Estimates for ideal, clean interfaces

| Crystal | Method | Remark | Result |
|---|---|---|---|
| NiSi2(111)/Bi2Ti4O11(20-1) stack | estimated r2SCAN+rVV10 | this method failed a lab check: work of separation | work per unit area to separate the interface into two free surfaces 0.97 J/m2 |
| YbHg(100)/MgTe(11-20) stack | estimated r2SCAN+rVV10 | this method failed a lab check: work of separation | work per unit area to separate the interface into two free surfaces 1.02 J/m2 |
| BeO(10−10) covered by Ce(111) | estimated r2SCAN+rVV10 | this method failed a lab check: a work of adhesion's change between two substrates | reversible work per unit area to separate the interface into two free surfaces 1.01 J/m2 |
| NiBr2(0001)/AlPO4(0001) stack | estimated r2SCAN+rVV10 | - | work per unit area to separate the interface into two free surfaces 0.25 J/m2 |
| Fd-3m Ti2C(111) on P63/mmc Dy(0001) | estimated r2SCAN+rVV10 | - | work per unit area to separate the interface into two free surfaces 3.32 J/m2 |
| GaAs(100)/Cu2CdSnS4(001) stack | estimated r2SCAN+rVV10 | - | work per unit area to separate the interface into two free surfaces 0.88 J/m2 |
| Mg2Ge(110)/Na3OCl(110) stack | estimated r2SCAN+rVV10 | - | work per unit area to separate the interface into two free surfaces 0.96 J/m2 |
| AlPO4(0001)/KErTe2(10-14) stack | estimated r2SCAN+rVV10 | - | work per unit area to separate the interface into two free surfaces 1.22 J/m2 |
| VTc(100)/Ti2AlC(0001) stack | estimated r2SCAN+rVV10 | - | work per unit area to separate the interface into two free surfaces 4.94 J/m2 |
| TiTc(100)/NbO(100) stack | estimated r2SCAN+rVV10 | - | work per unit area to separate the interface into two free surfaces 6.69 J/m2 |
| Pt(100)/tetragonal HfO2(100) stack | estimated r2SCAN+rVV10 | this method failed a lab check: work of separation | work per unit area to separate the interface into two free surfaces 1.53 J/m2 |
| PbF4(001)/ScF3(100) stack | estimated r2SCAN+rVV10 | - | work per unit area to separate the interface into two free surfaces 0.75 J/m2 |
| Cu(100)/ZnSnO3(11-20) stack | estimated r2SCAN+rVV10 | this method failed a lab check: work of separation | work per unit area to separate the interface into two free surfaces 1.72 J/m2 |
| BaNb7O9(001)/MoN(10-10) stack | estimated r2SCAN+rVV10 | - | work per unit area to separate the interface into two free surfaces 1.92 J/m2 |
| CuTe(001)/LaNi2(111) stack | estimated r2SCAN+rVV10 | - | work per unit area to separate the interface into two free surfaces 1.6 J/m2 |
| V3Sn(100)/SrGeO3(10-1) stack | estimated r2SCAN+rVV10 | this method failed a lab check: work of separation | work per unit area to separate the interface into two free surfaces 1.49 J/m2 |